# Predictions of a model fitted to DFT for materials that may not exist

We ran ML-r2SCAN with HSE06 band edges on a HfZn2 contact to AlSb(001) (remark: this method failed a lab check) and found that its Ec − EF at the interface is 0.95 eV.

When Zn8CuSnPd10Ru (P4/n) is calculated with ML-r²SCAN, the ρ(300 K) is 10.5 micro-ohm cm.

When MgO(110) with a Cu(111) overlayer is calculated with ML-r2SCAN+rVV10 (remark: this method failed a lab check), the interfacial work of separation is 1.75 J/m^2.

When a LaCu2 contact to SiGe(001) is calculated with ML-r2SCAN with HSE06 band edges (remark: this method failed a lab check), the Ec − EF at the interface is 0.37 eV.

When Sr2Pd3CuZn4 (P-4m2) is calculated with ML-r²SCAN, the predicted energy band gap is 0.00 eV.

When amorphous Sb20Ge8Se32S40 is calculated with ML-r2SCAN+D3 (remark: a learned potential made the glass), the predicted energy gap excluding band tails is 1.55 eV.

We ran ML-r²SCAN on an AgMn gate electrode on a-HfO2, with 4.5 interfacial O atoms per nm² (remark: a learned potential made the glass) and found that its W_sep (unrelaxed) is 2.52 J/m^2.

We ran ML-HSE06 on Ba2VSbO6 (Pna21) and found that its predicted energy band gap is 4.13 eV.

We ran ML-r2SCAN+rVV10 on a V_Ag^0 center in Th3Ni3Ag7Te2P8 (Cc) (Ag-rich) and found that its E_f is 0.28 eV.

When BiTi2O6 (P1) is calculated with ML-HSE06 with spin-orbit coupling where it matters, over all directions, the electron effective mass is 1.70 m_e.

When an isolated Mn solute atom in body-centered cubic silver is calculated with ML-r²SCAN, the ΔH_sol (elemental solute reference) is 0.22 eV.

When La(111) on ZrO2(111) (baddeleyite structure) is calculated with ML-r2SCAN+rVV10 (remark: this method failed a lab check), the interfacial work of separation is 1.62 J/m^2.

We ran ML-HSE06 on interstitial O in FeAlTiO5 (Cm) (remark: further charges may be stable) and found that its (+/0) charge transition level above the VBM is 1.26 eV.

When a Fe_Zn center in zinc metatitanate (R-3) is calculated with ML-r2SCAN with HSE06 band edges (remark: further charges may be stable), the acceptor ionization energy (0/-) is 4.18 eV.

We ran ML-r²SCAN on zirconium-tungsten-yttrium amorphous alloy (51 at.% Zr, 38 at.% W and 11 at.% Y) (remark: a learned potential made the glass; the modulus is about 15% above a fully relaxed glass's) and found that its Young's modulus (Y) is 81 GPa.

When a PbPt gate electrode on a-SiO2 is calculated with ML-r²SCAN (remark: a learned potential made the glass), the W_sep (unrelaxed) is 0.09 J/m^2.

We ran ML-r2SCAN+rVV10 on Hf-ended SrHfO3(010) with a Rh(111) overlayer (remark: this method failed a lab check) and found that its interfacial work of separation is 1.61 J/m^2.

When a-Al21.5Hf14.4In6.3O32.4N25.4 is calculated with ML-r2SCAN+rVV10 (remark: a learned potential made the glass), the density is 6.44 g/cm³.

We ran ML-r²SCAN on Rh2P on Ge(110) and found that its interface energy E_int is 0.69 J/m^2.

We ran ML-r2SCAN+rVV10 on C12H16MoO7P (P-1) and found that its hole mass is 22.1 m_e.

When amorphous indium-germanium-tellurium (4 at.% In, 19 at.% Ge and 77 at.% Te) is calculated with ML-r2SCAN+rVV10 (remark: a learned potential made the glass), the formation energy is 0.04 eV/atom.

When a (100)-oriented surface of RhIrAl2 (Fm-3m) is calculated with an ML model of the study of adsorption in HSE06+D4 (starting from r2SCAN+rVV10's structures), the energy change on oxygen adsorption using the HSE06 hybrid functional with Grimme's D4 dispersion is -0.47 eV.

When SrRu2Ga5 (Pc) is calculated with ML-GGA-PBEsol, the bulk elastic modulus is 85 GPa.

When the Sr2Ge(001)/ZnO(10-10) interface is calculated with ML-r2SCAN+rVV10 (remark: this method failed a lab check), the interfacial work of separation is 1.56 J/m^2.

We ran ML-r²SCAN on an Er5Si3 contact to In2AsP(110) and found that its interface energy E_int is -1.09 J/m^2.

When amorphous germanium-silicon-tellurium (6 at.% Ge, 36 at.% Si and 58 at.% Te) is calculated with ML-r2SCAN+rVV10 (remark: a learned potential made the glass), the density is 4.32 g/cm³.

When PrHSe (P63/mmc) is calculated with ML-r²SCAN, the bulk elastic modulus is 77 GPa.

We ran ML-HSE06 on NiHfBe2H8 (P-3) and found that its predicted energy band gap is 0.28 eV.

We ran ML-r²SCAN on an isolated S solute atom in rhodium (Fm-3m) and found that its ΔH_sol (elemental solute reference) is 1.07 eV.

We ran ML-r2SCAN with HSE06's shift on a-In-Si-Zr-Ta-O (cation ratio In:Si:Zr:Ta = 53:25:12:10) (remark: a learned potential made the glass; this method failed a lab check) and found that its predicted Tauc band gap is 3.80 eV.

When GaSiCN (Pmc21) is calculated with ML-r²SCAN, the shear modulus G is 156 GPa.

We ran ML-r²SCAN on a PtTe contact to 3C-SiC(110) and found that its interface energy E_int is 1.53 J/m^2.